| crystal | space group | case | theory | work function [eV] |
|---|---|---|---|---|
| NiTe3(11-3) surface | P2/m | - | ML-r2SCAN+rVV10 | 4.77 |
| ZrTiMoCu | F-43m | (210) surface | ML-r²SCAN | 3.73 |
| Sr2NiGe(11-20) surface | R3m | - | ML-r²SCAN | 2.80 |
| Mn2Pd9Ag(113) surface | P4/mmm | - | ML-r²SCAN | 4.80 |
| V3Ga2GeH2(0001) surface | R-3m | - | ML-r²SCAN | 4.72 |
| SrEu3InCuNi(110) surface | P4mm | - | ML-r²SCAN | 2.74 |
| TaNbIr8(001) surface | Amm2 | - | ML-r²SCAN | 5.12 |
| Zr4C2S(0001) surface | R-3m | - | ML-r²SCAN | 4.69 |
| Y6ScAl4Ni13 | P63/mmc | (10-10) surface | ML-r²SCAN | 3.32 |
| ThSiSn2C(010) surface | Fdd2 | - | ML-r2SCAN+rVV10 | 4.22 |
| HfNi4Pt | F-43m | (210) surface | ML-r²SCAN | 4.45 |
| Zr21Tc16Rh3(11-20) surface | P3m1 | - | ML-r²SCAN | 4.09 |
| CaGe4(301) surface | I4/m | - | ML-r²SCAN | 3.93 |
| Ti2Ga5Ge(001) surface | Cmmm | - | ML-r²SCAN | 4.18 |
| Mg2Pd4Si3(150) surface | Cmce | - | ML-r²SCAN | 4.33 |
| PbLaS | P4/nmm | (211) surface | ML-r2SCAN+rVV10 | 3.19 |